* bilayer TaOCl₂: ML-r²SCAN+rVV10 (remark: this method failed a lab check) interlayer separation energy 0.227 J/m²
* film of rhombohedral KPrS₂(101̄1) on rhombohedral RbTmO₂(101̄4): ML-r²SCAN+rVV10 with HSE06 band edges (remark: 4f levels left out) valence band offset (KPrS₂ relative to RbTmO₂) 0.15 eV